Estimates for ideal, clean interfaces

* Fd-3m ZrW2(110) on R-3m RbSmSe2(10-14): estimated r²SCAN+rVV10 (remark: this method failed a lab check: work of separation) ideal work of separation (W_sep) 1.77 J m-2
* trigonal SiTe2(0001) on a cubic C(111) substrate: estimated r²SCAN+rVV10 (remark: this method failed a lab check: work of separation) ideal work of separation (W_sep) 2 J m-2